Machine-learning estimates, not calculations

## Sr<sub>3</sub>SiO (001) with a MnPd (110) overlayer
ML-r²SCAN+rVV10 results
remark: this method failed a lab check: work of separation
work of separation: 1.35 J/m²

## Co (0001)–ZrSi (210) (FeB structure) interface
ML-r²SCAN+rVV10 results
remark: this method has passed no lab check, and failed one on pairs that react
work of separation: 3.61 J/m²